Calculated results with some random noise added

4H-SiC, Ti atom occupying a Si site beside Cl replacing a C atom
functional: approximate HSE06
defect-pair binding energy for Cl_C(+3) + Ti_Si(0) → Cl_C–Ti_Si(+3): 0.85 eV

bixbyite In2O3 (Ia-3), complex of substitutional fluorine on the oxygen sublattice and a F_i interstitial
functional: approximate HSE06
remark: F_i can rearrange into a lower defect
binding energy (positive if they attract) (F_O(+1) + F_i(0) → F_O–F_i(+1)): 0.38 eV

α-Al2O3, Hf_Al-O_i complex
functional: approximate HSE06
+2/+1 charge-state transition energy above the VBM: 0.32 eV

wurtzite GaN, Ca_Ga-P_N pair
functional: approximate HSE06
remark: Ca_Ga–P_N can rearrange into a lower defect
+1/0 transition level relative to the CBM (downward): 2.44 eV

monoclinic HfO2 (P21/c), Ba on Hf's site next to W on Hf's site
functional: approximate HSE06
remark: some electrons of Ba_Hf–W_Hf(-3) may be the host's own
ε(-2/-3) − E_V: 5.87 eV

α-quartz SiO2, As at a site normally held by Si adjacent to a single Zr atom replacing Si
functional: approximate HSE06
remark: the host may rearrange around As_Si–Zr_Si(-1)
Fermi-level-dependent binding energy at the conduction band's bottom: 0.79 eV